# Predictions of a model fitted to DFT (not simulated directly)

We ran ML-r2SCAN with HSE06 band edges on Ru on GaN(000-1) (remark: this method failed a lab check) and found that its n-SBH is 1.31 eV. We ran ML-r²SCAN on amorphous Sb₄₇Te₁₃Se₄₀ (remark: a learned potential made the glass) and found that its zero-frequency dielectric constant is 36.1. When tetragonal ordered ScCd₀.₂₅Zn₀.₇₅ in P4/mmm is calculated with ML-r²SCAN, the plasma energy is 3.89 eV. When Cr3CuAg2Sb6S18 in Cc is calculated with ML-r2SCAN+rVV10, the G is 19.8 GPa. We ran ML-r2SCAN+U on tetragonal MgWO₃ in P4̄ and found that its effective hole mass is 3.9 m₀. We ran ML-r2SCAN+rVV10 on the (131) face of monoclinic Ta₂MoS₆ in C2/m and found that its workfunction is 5.39 eV. When a neutral In-site vacancy (V(In)) in trigonal InGaS₃ in P3̄1m (indium-rich environment) is calculated with ML-r2SCAN+rVV10, the formation enthalpy is 4.87 eV. When PdInSn in F-43m is calculated with ML-PBEsol, the bulk modulus B is 94 GPa. We ran ML-r2SCAN+rVV10 with HSE06 band edges on an Au(100) contact to PbI₂ monolayer (remark: this method failed a lab check) and found that its n-SBH is 0.24 eV. We ran ML-r²SCAN on the (101̄0) face of hexagonal YNiPt in P6₃/mmc and found that its surface energy σ is 1.63 J/m^2. When Pm3̄m SrTiO₃(100) with a Fd3̄m Gd₂Ti₂O₇(100) overlayer is calculated with ML-r2SCAN+rVV10 with HSE06 band edges (remark: 4f levels left out), the VBO (film relative to the substrate) is -0.54 eV. We ran ML-r2SCAN+rVV10 on tetragonal B₄H₁₀Mg₂S in I4̄m2 and found that its effective mass of electrons is 0.87 m₀. When Al3Sc(111) on TaN(10−11) (ε-TaN structure) is calculated with ML-r2SCAN+rVV10 (remark: this method failed a lab check), the separation work is 2.73 J/m^2. We ran ML-r²SCAN on monoclinic Ca₅GeP₂ in P2₁/m (remark: without LO-TO splitting) and found that its highest optical phonon frequency at Γ is 305 1/cm. When monoclinic Rb₂CrPu₃O₁₂ in C2/m is calculated with ML-HSE06, the predicted VBM–CBM gap is 1.88 eV. We ran ML-r²SCAN on trigonal Rb₆Ag₃O₂ in P3̄m1 (remark: without LO-TO splitting) and found that its highest optical phonon frequency at Γ is 379 1/cm. When amorphous Ta₀.₄₁Si₀.₃₂Y₀.₂₇O₁.₁₀₁N₀.₆₄₆ is calculated with an ML model of a learned potential, the density (d) is 5.93 g/cc. When the LaLu₀.₇₅In₀.₂₅O₃/LaLu₀.₂₅Al₀.₇₅O₃ heterojunction grown on PrScO₃(001) is calculated with an ML model of a dielectric-dependent hybrid + SOC (remark: this method failed a lab check), the CBO (second layer relative to the first layer) is -0.35 eV. We ran ML-r2SCAN with HSE06 band edges on a N-on-Ga antisite (N(Ga)) in orthorhombic GaP₃N₆ in P2₁2₁2₁ (remark: further charges may be stable) and found that its E(+/0) - E_VBM is 1.47 eV. When the (11-2) surface of Hf2GaFe in C2/m is calculated with ML-r²SCAN, the workfunction is 4.23 eV. We ran ML-r2SCAN+rVV10 on Pnma Sr₂Sn(001) on F4̄3m GaP(111)B, lattice match 3 (remark: this method failed a lab check) and found that its ideal work of separation (W_sep) is 1.46 J/m^2. When ScInS2 in P63/mmc is calculated with ML-GW (G₀W₀@r2SCAN), the predicted VBM–CBM gap is 1.33 eV. When Cs2Sr3Ti4As3H5O19 in P21 is calculated with ML-HSE06, the predicted VBM–CBM gap is 4.11 eV. We ran ML-r2SCAN with HSE06's shift on amorphous Ge₁₄Te₆₁Se₂₅ (remark: a learned potential made the glass; this method failed a lab check) and found that its predicted E_g (Tauc) is 0.76 eV. We ran ML-revTPSS on hexagonal Y₂Ru in P6/mmm and found that its G is 27.7 GPa. When Fr6P3Se10S5 in P21/c is calculated with ML-r2SCAN+rVV10, the G is 6.1 GPa. When cubic AcGd₂Mg₁₆Fe in Pm3̄n is calculated with ML-r²SCAN, the ΔE_f is -0.02 eV/atom. When the (100) face of orthorhombic NaMnBr₂Cl in Pnma is calculated with ML-r²SCAN, the surface energy σ is 0.25 J/m^2. We ran ML-HSE06 on the (101) surface of ZnAl2ZrN4 in I-42m (from the bulk band edges) and found that its E_vac − E_VBM is 5.89 eV. When monoclinic Y₂Th₃Te₆ in C2/m is calculated with ML-r²SCAN, the bulk resistivity at room temperature is 66 μΩ cm. We ran ML-r2SCAN with HSE06 band edges on Nb3Ir on GaSb(001) (remark: this method failed a lab check) and found that its n-SBH is 0.43 eV. When a crystalline HfAlN₂/ZrO₂ gate stack, interfacial oxygen 7 nm⁻² is calculated with ML-r²SCAN (remark: a learned potential made the glass; this method failed a lab check), the effective work function (EWF) is 4.20 eV.